These calculated values have been blurred a little, so none is exact

[approximate HSE06] sapphire (Al2O3), nearest-neighbour configuration of C on the Al sublattice and C occupying one O site (remark: a level of C_Al–C_O may be missing): position of the -1/-3 level above the VBM = 5.83 eV
[approximate HSE06] wurtzite GaN, Zn-on-Ga substitution adjacent to Sc on the Ga sublattice: binding energy in the neutral charge state = 0.44 eV